Surrogate-model predictions

hexagonal La2O3 in P-3m1, 1NN complex of the Cl_i defect with one P atom in place of a host O atom; ML-estimated HSE06 (remark: shallow levels aren't counted); +6/+4 level relative to the VBM: 1.78 eV
wurtzite GaN in P63mc, substitutional Ag on the Ga site and Ca occupying one Ga site on neighbouring sites; ML-predicted HSE06 (remark: shallow levels aren't counted); transition level above valence band (+1/0): 0.15 eV
4H-SiC, complex of Ti on the Si site and a C_i interstitial; ML-estimated HSE06 (remark: shallow levels aren't counted); +1/0 ionization level above the VBM: 1.36 eV
bixbyite Y2O3, complex of Zn on the Y sublattice and the N_O substitutional defect at nearest-neighbour separation; ML-HSE06 (remark: shallow levels aren't counted); (+3/+2) level measured from the valence band maximum: 1.5 eV